Estimates for ideal, clean interfaces

| Crystal | Theory | Remark | Work of separation [J/m2] |
|---|---|---|---|
| LaRh2(111) on top of hexagonal Co(0001) | ML-r2SCAN+rVV10 | - | 2.83 |
| P4/mmm FeNi(001) on Pnma ScAlO3(100) | ML-r2SCAN+rVV10 | this method failed a lab check: work of separation | 2.5 |
| Fe(110) on top of Ta5B6(010) | ML-r2SCAN+rVV10 | - | 6.58 |
| R-3m B6P(10-11) on Pn-3m Cu2O(110) | ML-r2SCAN+rVV10 | - | 1.86 |
| Sc2C(01-11) on top of β-Co(100) | ML-r2SCAN+rVV10 | - | 3.19 |
| Ir(110) on top of Mo3Al2C(110) | ML-r2SCAN+rVV10 | - | 5.79 |
| WSe2(0001) on top of KNdS2(10-14) | ML-r2SCAN+rVV10 | - | 0.3 |
| Ca-ended CaZrO3(010) (orthorhombic perovskite type)/Tl(0001) interface | ML-r2SCAN+rVV10 | this method failed a lab check: a work of adhesion's change between two substrates | 0.57 |
| Fm-3m InTe(110) on Fd-3m Si(110) | ML-r2SCAN+rVV10 | this method failed a lab check: work of separation | 1.45 |
| Rh(110) on top of CuAu(101) | ML-r2SCAN+rVV10 | - | 3.33 |
| SnWO4(010) on top of Sr3V2O8(0001) | ML-r2SCAN+rVV10 | - | 0.63 |
| Sc(0001) on Si-ended W5Si3(110) (W5Si3 structure) | ML-r2SCAN+rVV10 | this method has passed no lab check, and failed one on pairs that react | 3.55 |